Crystal  Theory  Remark  Formation energy relative to the pure elements [eV/atom]
amorphous Si17Te40S43  ML-r2SCAN+rVV10  a learned potential made the glass  -0.28
amorphous (ZrO2)0.448(Ta2O5)0.212(HfO2)0.339  ML-r2SCAN+rVV10  a learned potential made the glass  -3.44
amorphous (HfO2)0.591(Al2O3)0.258(SiO2)0.151  ML-r2SCAN+rVV10  a learned potential made the glass  -3.43
amorphous (Y2O3)0.325(ZrO2)0.53(SiO2)0.146  ML-r2SCAN+rVV10  a learned potential made the glass  -3.70
amorphous Al0.37Mg0.33Si0.24Hf0.06O0.418N0.711  ML-r2SCAN+rVV10  a learned potential made the glass  -1.91
amorphous W0.76Sc0.19Zr0.05O1.388N0.851  ML-r2SCAN+rVV10  a learned potential made the glass  -1.92
amorphous Ga26Ge11As5Te58  ML-r2SCAN+rVV10  a learned potential made the glass  -0.16
amorphous (TiO2)0.468(La2O3)0.169(Nb2O5)0.13(GeO2)0.234  ML-r2SCAN+rVV10  a learned potential made the glass  -3.09